Calculated results with some random noise added

baddeleyite (ZrO2), vacancy-fluorine pair (v_{O}–F_{O}); approximate hybrid DFT (HSE06) (remark: at or just beyond a band edge in HSE06); (-/2-) CTL above the VBM 5.79 eV
Ge, phosphorus-aluminum pair (P_{Ge}–Al_{Ge}); approximate hybrid DFT (HSE06); Eb (> 0 is attractive) for (Al_{Ge}–P_{Ge})⁰ from Al_{Ge}⁻ + P_{Ge}⁺ 0.38 eV
SiC (F-43m), Sn migration by the interstitial mechanism, 3C, charge +4; approximate DFT (r2SCAN); E_mig for 3D diffusion 4.99 eV
hexagonal La2O3 (P-3m1, no. 164), strontium-nitrogen pair (Sr_{La}–N_{O}); approximate hybrid DFT (HSE06); Eb (> 0 is attractive) for (N_{O}–Sr_{La})⁻ from N_{O}⁰ + Sr_{La}⁻ -0.28 eV
HfZrO4 (Pc, no. 7), tantalum-strontium pair (Ta_{Hf}–Sr_{Hf}), an ordered alloy; approximate hybrid DFT (HSE06) (remark: some electrons of Sr_Hf–Ta_Hf(-5) may be the host's own; Sr_Hf–Ta_Hf(-5) may not be converged); (3-/5-) CTL above the VBM 5.84 eV
C (Fd-3m), B on C's site next to O on C's site; approximate hybrid DFT (HSE06); Eb (> 0 is attractive) for (B_{C}–O_{C})⁰ from B_{C}⁻ + O_{C}⁺ 2.79 eV
h-BN, beryllium-boron pair (Be_{B}–B_{N}); approximate hybrid DFT (HSE06); (-/2-) CTL above the VBM 4.38 eV
AlN, zirconium-zirconium pair (Zr_{Al}–Zr_{Al}); approximate hybrid DFT (HSE06); (+/0) CTL above the VBM 4.47 eV
HfSiO4 (I41/amd), Cu migration by the interstitial mechanism, zircon-type, charge +2, unpaired electrons: 1; approximate DFT (r2SCAN); migration barrier along [0 0 1] 0.2 eV
beta-Si3N4, hydrogen-carbon pair (H_{i}–C_{Si}); approximate hybrid DFT (HSE06); Eb (> 0 is attractive) for (C_{Si}–H_{i})⁻ from C_{Si}⁰ + H_{i}⁻ 1.84 eV
2H-WS2 (P6_3/mmc, no. 194), oxygen-chlorine pair (O_{S}–Cl_{S}); approximate hybrid DFT (HSE06); Eb (> 0 is attractive) for (Cl_{S}–O_{S})⁺ from Cl_{S}⁺ + O_{S}⁰ 0.09 eV
GaN, calcium-carbon pair (Ca_{Ga}–C_{N}); approximate hybrid DFT (HSE06); Eb (> 0 is attractive) for neutral defects -0.08 eV
CdTe, sodium-silver pair (Na_{Cd}–Ag_{Cd}); approximate hybrid DFT (HSE06); Eb (> 0 is attractive) for (Ag_{Cd}–Na_{Cd})²⁻ from Ag_{Cd}⁻ + Na_{Cd}⁻ -0.22 eV
o-HfO2 (Pca2_1, no. 29), hydrogen-vacancy pair (H_{i}–v_{Hf}); approximate hybrid DFT (HSE06) (remark: v_Hf can rearrange into a lower defect); Eb (> 0 is attractive) for (v_{Hf}–H_{i})⁻ from v_{Hf}²⁻ + H_{i}⁺ 1.74 eV
tetragonal rutile SnO2, hydrogen-indium pair (H_{i}–In_{Sn}); approximate hybrid DFT (HSE06); Eb (> 0 is attractive) for EF = Ev + Eg/2 0.78 eV
AlAs, beryllium-beryllium pair (Be_{Al}–Be_{Al}); approximate hybrid DFT (HSE06); Eb (> 0 is attractive) for (Be_{Al}–Be_{Al})⁰ from Be_{Al}⁻ + Be_{Al}⁻ + 2 h⁺ 0.05 eV